Estimates from a network trained on simulations for materials that may not exist (not calculations).

U<sub>3</sub>O<sub>8</sub>(OH)<sub>2</sub> (space group Pccm, orthorhombic) was studied in ML-HSE06, where its mass density equals 6.65 g/cm3. TaTeS (space group F-43m, cubic) was studied in ML-r²SCAN, where its mass density equals 7.73 g/cm3. Within ML-r²SCAN+U+rVV10, Cu<sub>2</sub>AmCl<sub>6</sub> (space group I-42d, tetragonal) is found to have a mass density of 4.51 g/cm3. Within ML-r²SCAN, La2CuZnGa2 (space group Ibam) is found to have a mass density of 6.80 g/cm3. Within ML-r²SCAN+rVV10, RuTaN<sub>2</sub> (space group P6<sub>3</sub>/mmc, hexagonal) is found to have a mass density of 12.1 g/cm3. Within ML-r²SCAN, Sc<sub>12</sub>Ga<sub>17</sub>Ge<sub>2</sub>Te<sub>12</sub>As<sub>9</sub> (space group Cmm2, orthorhombic) is found to have a mass density of 5.45 g/cm3. Within ML-r²SCAN, BaHgGe (space group P6<sub>3</sub>/mmc, hexagonal) is found to have a mass density of 7.48 g/cm3. Within ML-PBEsol, MnN<sub>7</sub> (space group Cmmm, orthorhombic) is found to have a mass density of 2.39 g/cm3. URu2Rh10 (space group Cmcm, orthorhombic) was studied in ML-r²SCAN, where its mass density equals 13.0 g/cm3. Within ML-r²SCAN+U, Ba<sub>2</sub>U<sub>3</sub>O<sub>11</sub> (space group Cm, monoclinic) is found to have a mass density of 7.34 g/cm3. Within ML-r²SCAN, Ba4AuPt3 (space group P4/mmm) is found to have a mass density of 9.4 g/cm3. Within ML-r²SCAN, Sn<sub>14</sub>IrPtO<sub>32</sub> (space group C2, monoclinic) is found to have a mass density of 7.56 g/cm3.